# Estimates from a network trained on simulations for materials that may not exist

When the (130) face of TaBa2N3 in No. 15 (from the bulk band edges) is calculated with ML-HSE06, the ionisation energy is 3.1 eV.

When the (001) face of HgLi2SiSe4 in No. 121 (from the bulk band edges) is calculated with ML-HSE06, the ionisation energy is 5.5 eV.

When the (201) face of ZrPb2O4 in No. 55 (from the bulk band edges) is calculated with ML-r²SCAN+U, the ionisation energy is 5.2 eV.

We ran ML-HSE06 on the (131) face of Ga4Al2Ca5O14 in No. 5 (from the bulk band edges) and found that its ionisation energy is 7.1 eV.

When the (201) face of ZrSm2PbO7 in No. 91 (from the bulk band edges) is calculated with ML-HSE06 (remark: 4f levels left out), the ionisation energy is 7.1 eV.

When the (11-20) face of Al4HgAs4S in No. 160 (from the bulk band edges) is calculated with ML-r²SCAN, the ionisation energy is 5.5 eV.

We ran ML-HSE06 on the (100) face of Mg2SiO4 in No. 62 (from the bulk band edges) and found that its ionisation energy is 6.6 eV.

When the (01-12) face of Zr2CCl4 in No. 164 (from the bulk band edges) is calculated with ML-HSE06, the ionisation energy is 6.7 eV.

We ran ML-r²SCAN on the (010) surface of SrIn2GeO6 in P-1 (from the bulk band edges) and found that its ionisation energy is 6.4 eV.

When the (110) face of Sr3NF3 in No. 221 (from the bulk band edges) is calculated with ML-HSE06, the ionisation energy is 2.2 eV.

When the (100) face of MgSr2Sb2 in No. 36 (from the bulk band edges) is calculated with ML-HSE06, the ionisation energy is 4.2 eV.

When the (010) surface of Sr2As2O7 in Cmcm (from the bulk band edges) is calculated with ML-HSE06, the ionisation energy is 7.9 eV.